{"compound": "(Ag,La)O_x-inserted amorphous SiO2/HfO2 at a cation dose of 3.6×10¹⁴ cm⁻² (50% Ag, 50% La)", "method": "ML-r²SCAN", "remark": "a learned potential made the glass; this method failed a lab check; the HfO2 is largely crystalline", "V_t shift [V]": -0.872}
{"compound": "a-SiO2/a-HfO2 interface with Ce–Th oxide interlayer (cation ratio 50:50)", "method": "ML-r²SCAN", "remark": "a learned potential made the glass; this method failed a lab check; the HfO2 is largely crystalline", "V_t shift [V]": -0.456}